Estimates, from a fitted model

# ML-estimated high-frequency dielectric constant; ML-estimated band gap [eV]; ML-estimated enthalpy of formation [eV per atom]; ML-estimated volume modulus [GPa]; ML-estimated thermal conductivity κ [W/(cm K)]
SnTe0.02O1.98, 4.00 3.66 -1.97 207 0.67
InAg5S4, 7.6 1.33 -0.27 51 0.00322
ordered Al1.5In0.5O3, 3.16 5.43 -3.04 185 0.093
Cs4Sn3F10, 2.54 4.42 -2.70 15.2 0.0075
CsGa(MoO4)2, 3.16 4.05 -2.11 26.9 0.0220
Na2K2Si3S8, 3.68 3.69 -1.21 21.2 0.0131
Fe0.84Zn0.16O, 5.2 1.92 -1.53 157 0.0382
Al0.91Ga0.09N, 4.22 5.71 -1.56 206 0.295